Crystal & Symmetry & Theory & Remark & Amorphous limit of the lattice thermal conductivity [W/m·K] \\
\hline
Ba$_6$Mg$_2$Si$_5$O$_{18}$ & P-1, triclinic & ML-r²SCAN & - & 1.09 \\
Ag$_5$Ir$_2$S$_6$ & I-42d, tetragonal & ML-r²SCAN & probably metallic, and in good metals electrons carry most of the heat & 0.510 \\
VCu$_3$Mn$_2$ & P4/mmm, tetragonal & ML-r²SCAN & probably metallic, and in good metals electrons carry most of the heat & 1.08 \\
La$_5$Mn$_2$Pt$_{13}$Rh$_{20}$ & P2$_1$/m, monoclinic & ML-r²SCAN & probably metallic, and in good metals electrons carry most of the heat & 0.803 \\
ScFe$_2$Ge & P-3m1, trigonal & ML-r²SCAN & probably metallic, and in good metals electrons carry most of the heat & 0.97 \\
Ba$_3$NiTe$_2$O$_9$ & P-3m1, trigonal & ML-r2SCAN+U & probably metallic, and in good metals electrons carry most of the heat & 1.14 \\
NaAu$_3$Cr$_8$Se$_{16}$ & P4mm, tetragonal & ML-r²SCAN & probably metallic, and in good metals electrons carry most of the heat & 0.533 \\
PdCuAsO & P4/nmm & ML-r²SCAN & probably metallic, and in good metals electrons carry most of the heat & 0.631 \\
VSF$_3$ & P2$_1$/c, monoclinic & ML-r2SCAN+U & - & 0.823 \\
YMnCoO2 & I-4m2 & ML-r²SCAN & probably metallic, and in good metals electrons carry most of the heat & 1.11 \\
Mg2BeO3 & Pmn21 & ML-r²SCAN & - & 2.31 \\
MgWO$_4$·H$_2$O & Pnma, orthorhombic & ML-r²SCAN & - & 1.03 \\
Gd$_{18}$Sn$_3$Se$_{10}$S$_5$ & C2/m, monoclinic & ML-r²SCAN & probably metallic, and in good metals electrons carry most of the heat & 0.574 \\
BaScGa$_3$O$_7$ & Cmm2, orthorhombic & ML-r²SCAN & - & 1.14 \\
NbCoNiAu & Pmmm, orthorhombic & ML-r²SCAN & probably metallic, and in good metals electrons carry most of the heat & 0.99 \\
MgSc$_6$Zn$_{12}$Sn$_2$Pt & Pm, monoclinic & ML-r²SCAN & probably metallic, and in good metals electrons carry most of the heat & 0.825 \\
Ti$_3$NbO$_8$ & C2/m, monoclinic & ML-r2SCAN+U & - & 2.10 \\
In$_2$RhPd$_6$ & P-3m1, trigonal & ML-r²SCAN & probably metallic, and in good metals electrons carry most of the heat & 0.740 \\
AcSn$_{12}$Pt$_2$Au$_3$ & Pm, monoclinic & ML-r²SCAN & probably metallic, and in good metals electrons carry most of the heat & 0.422 \\
Ag$_5$Ga$_6$ & Immm, orthorhombic & ML-r²SCAN & probably metallic, and in good metals electrons carry most of the heat & 0.534 \\
CaBaZnPt$_2$ & I-4m2, tetragonal & ML-r²SCAN & probably metallic, and in good metals electrons carry most of the heat & 0.441 \\
FeMn$_2$SbN & I-42m, tetragonal & ML-r²SCAN & probably metallic, and in good metals electrons carry most of the heat & 0.91 \\
BiDyFe$_2$O$_5$ & Pmma, orthorhombic & ML-r2SCAN+U & - & 0.89 \\
Mn2Cu6Ag & Fmmm & ML-r²SCAN & probably metallic, and in good metals electrons carry most of the heat & 0.95 \\
ordered KBa$_{0.5}$Sr$_{0.5}$PO$_4$ & Pnma, orthorhombic & ML-r2SCAN+rVV10 & - & 1.06 \\
Pd$_2$MgAl$_5$ & I4/mmm, tetragonal & ML-r²SCAN & probably metallic, and in good metals electrons carry most of the heat & 1.09 \\
TaCu6Al & P4/mmm & ML-r²SCAN & probably metallic, and in good metals electrons carry most of the heat & 1.00 \\
Zn$_2$VO$_4$ & C2/m, monoclinic & ML-r2SCAN+U & - & 1.32 \\
Sr$_2$NiSb$_2$ & C2/m, monoclinic & ML-r²SCAN & probably metallic, and in good metals electrons carry most of the heat & 0.490 \\
BaSrLa$_7$Ag$_4$ & Cm, monoclinic & ML-r²SCAN & probably metallic, and in good metals electrons carry most of the heat & 0.277 \\
NdRu4B4 & I4_1/acd, tetragonal & ML-r²SCAN & probably metallic, and in good metals electrons carry most of the heat & 1.48 \\
SrC$_8$ & P6/mmm, hexagonal & ML-r²SCAN & probably metallic, and in good metals electrons carry most of the heat & 2.34 \\